interface between Sb (0001) and brookite-type TiO₂ (001); ML-r2SCAN+rVV10 with HSE06 band edges; n-type barrier height: 0.69 eV
Hg₂Ni₃TeO₈ in R3̄m, No. 166; ML-r2SCAN+U; enthalpy of formation: -1.02 eV per atom
RbCuMnS2 in I-4m2; ML-r2SCAN+D4; mean κ_lat at 300 K with no phonon–isotope scattering (r2SCAN phonon BTE): 1.92 W/(m K)
C20H28N2O4 in P-1; ML-HSE06 hybrid DFT; high-frequency dielectric constant ε_∞: 2.70
Fr₆KZn₃PbBr₁₅ in P1̄, No. 2; ML-r2SCAN and r2SCAN+rVV10; static dielectric constant: 7.7
a-Nb₂Ti₂O₉ deposited on GaN; ML-r2SCAN with hybrid band edges (remark: a learned potential made the glass; this method failed a lab check); conduction band offset (insulator minus the semiconductor): 0.71 eV
GeTa₂O₆ in Cc, No. 9; ML-r2SCAN meta-GGA; static dielectric constant: 35.4
amorphous Se oxynitride with 20% N; an ML model of a learned potential; mass density ρ_m: 3.78 g/cc
lutetium pyrosilicate (Lu₂Si₂O₇) in P4₁2₁2, No. 92; ML-r2SCAN meta-GGA (remark: without LO-TO splitting); ω_max(Γ): 1061 cm-1
K0.5Ag0.5Ta0.5Nb0.5O3/LaAl0.25Lu0.75O3 on LaScO3(001); an ML model of a dielectric-dependent hybrid+SOC (remark: this method failed a lab check); CBO (second layer − the first layer): 3.49 eV
Sr8Zr3Ta4O24 in I4/mmm; ML-r2SCAN meta-GGA; hole eff. mass: 2.88 m0
Sc₃AlN₂ in P6₃/mmc, No. 194; ML-r2SCAN meta-GGA; bulk resistivity at room temperature: 26.3 μΩ·cm
a-Ga₃₉Ge₁₀Te₂₂Se₂₉ (at.%); ML-r2SCAN+rVV10 (remark: a learned potential made the glass); E: 39.2 GPa
NaZn₃Ga₃Ag₂S₆O₃ in P2₁, No. 4; ML-r2SCAN meta-GGA; enthalpy of formation: -1.10 eV per atom
CsNa3Mo4Cl24 in R3m; ML-r2SCAN and HSE06; high-frequency dielectric constant ε_∞: 3.38
FeSi3 on amorphous HfO2 with 4.5 O/nm² between them; ML-r2SCAN meta-GGA (remark: a learned potential made the glass; this method failed a lab check); metal gate effective work function: 3.98 eV
a-Nb₀.₉Al₀.₁O₂.₄ deposited on SiGe; ML-r2SCAN with hybrid band edges (remark: a learned potential made the glass; this method failed a lab check); conduction band offset (insulator minus the semiconductor): 0.46 eV
BaLi2TiS4 in I222; ML-r2SCAN meta-GGA; K_0: 36.6 GPa
CsMn₄PSe₃ in Amm2, No. 38; ML-HSE06 hybrid DFT; predicted band gap E_g: 2.41 eV
K2Rh2NpS6 in C2/m, (13-1) surface; ML-r2SCAN+rVV10; IP: 4.29 eV
distrontium cuprate (Sr₂CuO₃) in Immm, No. 71, (103) slab, from the bulk band edges; ML-HSE06 hybrid DFT; IP: 4.69 eV
Sr6HfO8 in Fm-3m; ML-r2SCAN meta-GGA; mean κ_lat at 300 K with no phonon–isotope scattering (r2SCAN phonon BTE): 4.7 W/(m K)
InAlAs (75% In)/In₀.₅Al₀.₅As₀.₇₅Sb₀.₂₅ heterostructure on InP(001); ML-HSE06+SOC (remark: this method failed a lab check); CBO (second layer − the first layer): 0.41 eV
BaBiScHfTe6 in Pc; ML-HSEsol; static dielectric constant: 28.5
Sr₂BiTaO₆ in Pmn2₁, No. 31, neutral Bi vacancy defect, Bi-rich; ML-r2SCAN meta-GGA; E_f: 4.43 eV
GaP0.375Sb0.625/In0.1875Al0.6875Ga0.125P on InP(001); ML-HSE06+SOC (remark: this method failed a lab check); VBO (first layer − the second layer): 0.91 eV
Mn₂Sb₂S₅ in C2/m, No. 12; ML-HSE06, on the structure from r2SCAN+rVV10; ε_∞ (HSE06): 11.1
copper selenophosphate (Cu₃PSe₄) in I4̄2m, No. 121, K at an interstitial site, in the growth that favours it most; ML-r2SCAN with HSE06 band edges (remark: further charges may be stable); midgap formation energy: 3.28 eV
R-3 BaSnF6(10-10) on I-4 ZnAl2Se4(100); ML-r2SCAN+rVV10 with HSE06 band edges; VBO (film − the substrate): -4.52 eV
Bi in R-3m, dilute La solute; ML-r2SCAN+rVV10; E_sol relative to the pure solute element: -1.31 eV
interface between Ga (010) and YF₃ (111); ML-r2SCAN+rVV10 (remark: this method failed a lab check); W_sep: 0.42 J/m^2
Sr₄Sm₂Bi₂Mg₃CoTa₄O₂₄ in P1̄, No. 2; ML-r2SCAN, with HSE06's ε∞; static dielectric constant: 32.5